Learned estimates of DFT results for known or invented materials (not calculations).

Ca2SrO3 (space group Fddd) by ML-r²SCAN (remark: without LO-TO splitting) => highest zone-center phonon 478 cm⁻¹
tetragonal HfO$_4$Sn (space group No. 91) by ML-r2SCANh (remark: without LO-TO splitting) => highest zone-center phonon 784 cm⁻¹
tetragonal MgMnPd$_6$ (space group No. 107) by ML-r²SCAN (remark: without LO-TO splitting) => highest zone-center phonon 247 cm⁻¹
rhombohedral Pd$_3$S$_2$Sb$_2$ (space group No. 166) by ML-r2SCAN+rVV10 (remark: without LO-TO splitting) => highest zone-center phonon 324 cm⁻¹
monoclinic Se$_3$Si$_2$Te (space group No. 5) by ML-r2SCAN+rVV10 (remark: without LO-TO splitting) => highest zone-center phonon 458 cm⁻¹
rhombohedral BaFNSr (space group No. 160) by ML-r²SCAN (remark: without LO-TO splitting) => highest zone-center phonon 404 cm⁻¹
monoclinic CsNdPrTe$_6$Tl (space group No. 5) by ML-r2SCAN+rVV10 (remark: without LO-TO splitting) => highest zone-center phonon 165 cm⁻¹
Li2MnCl4 (space group P2/m) by ML-r2SCAN+U (remark: without LO-TO splitting) => highest zone-center phonon 325 cm⁻¹
LiBa4MnWTeO12 (space group P-3m1) by ML-r2SCAN+U (remark: without LO-TO splitting) => highest zone-center phonon 805 cm⁻¹
tetragonal LaO$_8$RaSc$_3$ (space group No. 88) by ML-r2SCAN+U (remark: without LO-TO splitting) => highest zone-center phonon 736 cm⁻¹
InSbSe (space group Pbam) by ML-r2SCAN+rVV10 (remark: without LO-TO splitting) => highest zone-center phonon 212 cm⁻¹
orthorhombic BiIrKO$_4$ (space group No. 62) by ML-r²SCAN (remark: without LO-TO splitting) => highest zone-center phonon 674 cm⁻¹
orthorhombic CdCrS$_4$V (space group No. 44) by ML-r²SCAN (remark: without LO-TO splitting) => highest zone-center phonon 381 cm⁻¹
monoclinic In$_2$Se$_5$ (space group No. 15) by ML-r2SCAN+rVV10 (remark: without LO-TO splitting) => highest zone-center phonon 258 cm⁻¹
hexagonal Ag$_2$P$_5$Rb$_{13}$ (space group No. 194) by ML-r2SCAN+rVV10 (remark: without LO-TO splitting) => highest zone-center phonon 272 cm⁻¹
cubic CoF$_3$Rb (space group No. 221) by ML-r2SCAN+U (remark: without LO-TO splitting) => highest zone-center phonon 390 cm⁻¹